Machine-learning estimates, not calculations

Formula  Functional  Remark  Work of separation [J/m²]
rhombohedral Ag₃AsS₃(112̄0)/tetragonal Cu₂CdGeTe₄(001) stack  ML-predicted r2SCAN+rVV10  -  0.69
tetragonal PdHg(110)/orthorhombic Cu₃Sn(001) stack  ML-predicted r2SCAN+rVV10  -  1.85
orthorhombic ZrTe₅(010)/hexagonal YbSi₂(112̄0) stack  ML-predicted r2SCAN+rVV10  -  0.56
Pm-3n Mo3Ga(100) on Fd-3m ScNi2(100)  ML-predicted r2SCAN+rVV10  -  5.05
cubic K₃OI(100)/trigonal MgO₂H₂(0001) stack  ML-predicted r2SCAN+rVV10  -  0.79
cubic VIr₃(100)/hexagonal CoSn(0001) stack  ML-predicted r2SCAN+rVV10  -  5.35
cubic AlP(111)A/rhombohedral NaHoS₂(0001) stack  ML-predicted r2SCAN+rVV10  -  0.81
P4/nmm ZrS(001) on P21/m ZrSe3(001)  ML-predicted r2SCAN+rVV10  this method failed a lab check: work of separation  1.04
rhombohedral B(011̄2)/hexagonal SrIn₂P₂(0001) stack  ML-predicted r2SCAN+rVV10  -  2.33
tetragonal BaCu₂O₂(100)/cubic Rb₂Se(111) stack  ML-predicted r2SCAN+rVV10  -  0.64
orthorhombic TiB(001)/cubic HoRh(100) stack  ML-predicted r2SCAN+rVV10  -  4.83
I4/mmm K2HgO2(001) on P42/nmc HfO2(001)  ML-predicted r2SCAN+rVV10  -  0.32
Fd-3m LaMg2(100) on Fm-3m NbN(100)  ML-predicted r2SCAN+rVV10  -  2.09
monoclinic SrNb₂O₆(010)/cubic BN(110) stack  ML-predicted r2SCAN+rVV10  -  1.33
P4/nmm ZrS(001) on R-3 MgPdF6(01-12)  ML-predicted r2SCAN+rVV10  this method failed a lab check: work of separation  2.95
cubic FeNi₃(100)/tetragonal BaWO₄(001) stack  ML-predicted r2SCAN+rVV10  this method failed a lab check: work of separation  1.11
orthorhombic Ga(111)/orthorhombic Cu₃Al(001) stack  ML-predicted r2SCAN+rVV10  -  2.2
TiO2-terminated BaTiO₃(001)–AgMg(110) interface  ML-predicted r2SCAN+rVV10  this method failed a lab check: a work of adhesion's change between two substrates  1.53
orthorhombic YCuS₂(100)/orthorhombic Cu₂MgSiS₄(010) stack  ML-predicted r2SCAN+rVV10  -  0.77
hexagonal YSi₂(101̄1)/trigonal Sb₂Te(0001) stack  ML-predicted r2SCAN+rVV10  -  0.67
trigonal Co₂AlSi₂(0001)/tetragonal BaO₂(110) stack  ML-predicted r2SCAN+rVV10  this method failed a lab check: work of separation  0.81
trigonal BaMg₂P₂(0001)/tetragonal BaSe₃(100) stack  ML-predicted r2SCAN+rVV10  -  1.09
rhombohedral RbTmO₂(101̄4)/cubic CsAu(110) stack  ML-predicted r2SCAN+rVV10  -  0.43
cubic Ca(111)/orthorhombic Nb₃B₄(001) stack  ML-predicted r2SCAN+rVV10  -  2.16
tetragonal RuO₂(100)/hexagonal YSi₂(101̄0) stack  ML-predicted r2SCAN+rVV10  -  3.93
orthorhombic SrSn(010)/orthorhombic CrB(111) stack  ML-predicted r2SCAN+rVV10  -  1.43
tetragonal WB(001)/hexagonal Nb₃S₄(101̄0) stack  ML-predicted r2SCAN+rVV10  -  2.12
SnO(001)–CuZn(110) interface  ML-predicted r2SCAN+rVV10  this method failed a lab check: a work of adhesion's change between two substrates  0.81
tetragonal Hf₅Te₄(100)/cubic InP(110) stack  ML-predicted r2SCAN+rVV10  this method failed a lab check: work of separation  0.53
tetragonal W₅Si₃(110)/monoclinic MoTe₂(001) stack  ML-predicted r2SCAN+rVV10  -  1.36
cubic SiC₂N₄(100)/cubic NaF(100) stack  ML-predicted r2SCAN+rVV10  -  0.17
Si₂N₂O(110)–AgMg(110) interface  ML-predicted r2SCAN+rVV10  this method failed its lab check  1.9